ML estimates for real and hypothetical materials (not first-principles results):

According to ML-DFT-r2SCAN, ScGa7O12 (space group R-3) has a shear modulus of 99 GPa.
At the ML-r2SCAN+rVV10 level, amorphous Sb52Si27Te17Se4 (remark: a learned potential made the glass) shows a Young's modulus of 34.5 GPa.
According to ML-HSE06 with spin-orbit coupling, Cu2NiSiSe4 (space group Fmm2, No. 42) has a predicted band gap of 0.82 eV.
According to ML-r2SCAN+rVV10 with HSE06 band edges, α-cristobalite-structured SiO2(001) with a TiAl(101) overlayer has an electron barrier of 2.76 eV.
At the ML-r2SCAN+rVV10 level, Pd5Sn2 (space group P42/mnm, No. 136) shows a bulk modulus of 163 GPa.
At the ML-DFT-r2SCAN level, Sr2ScSbO6 (space group I4/m, No. 87) shows a bulk modulus of 158 GPa.
At the ML-r2SCAN on a learned potential's paths level, Pd vacancy migration in CoPd2 (space group Immm, No. 71) (path: the easiest) shows a migration barrier of 0.82 eV.
According to ML-DFT-r2SCAN, the TiB2/Si(100) metal-semiconductor junction, with segregated W has an interface energy of 2.03 J/m².
At the ML-DFT-HSE06 level, Ge3B2C6 (space group R-3c) shows a formation energy of 0.26 eV per atom.
According to ML-r2SCAN+rVV10, tetragonal YSi2(103) on a tetragonal CoPt(100) substrate (remark: this method failed a lab check) has a work of separation of 4.21 J/m².
According to ML-DFT-r2SCAN, the TiZn3/c-BN(001) metal-semiconductor junction has an interface energy of 3.12 J/m².
According to ML-r2SCAN+U and HSE06, YCoB2O6 (space group Pmmm) has an electronic permittivity of 3.97.
At the ML-DFT-r2SCAN level, Zr6MnGa2 (space group P-62m, No. 189) shows a plasma frequency of 2.59 eV.
According to ML-r2SCAN+U and HSE06, SrFeO4 (space group I41/amd) has an electronic permittivity of 3.48.
According to ML-r2SCAN with HSE06's shift, a-Si0.8Ta0.12B0.08OxNy (N/(N+O) = 0.16) (remark: a learned potential made the glass; this method failed a lab check) has a predicted Tauc gap of 4.52 eV.
According to ML-DFT-r2SCAN, the HfB2/diamond(100) metal-semiconductor junction has an interface energy of 4.64 J/m².
According to ML-DFT-r2SCAN, La2Fe2Pt (space group Immm, No. 71) has a shear modulus of 19.5 GPa.
At the ML-DFT-r2SCAN level, CsZr28Se30 (space group Pmm2, No. 25) shows a shear modulus of 42.5 GPa.
At the ML-r2SCAN+U level, ZnSn2O5 (space group P42/mmc, No. 131) shows a bulk modulus of 154 GPa.
At the ML-DFT-r2SCAN level, Zn2P2O7 (zinc pyrophosphate) (space group C2/c, No. 15) (remark: without LO-TO splitting) shows a highest zone-center phonon frequency of 1192 cm⁻¹.
According to ML-r2SCAN+U and HSE06, Na4V3P2O10F3 (space group P1, No. 1) has an electronic permittivity of 2.78.
At the ML-r2SCAN+rVV10 level, a-Si0.77Al0.23O1.885 (remark: a learned potential made the glass) shows a formation energy of -2.99 eV/atom.
According to ML-r2SCAN+rVV10 with HSE06 band edges, CaMoO4(001) with a Ni(001) overlayer has an electron barrier of 0.74 eV.
According to ML-r2SCAN with HSE06 band edges, the Hf5Si3/GaN(0001) metal-semiconductor junction (remark: this method failed a lab check) has an electron barrier of 0.33 eV.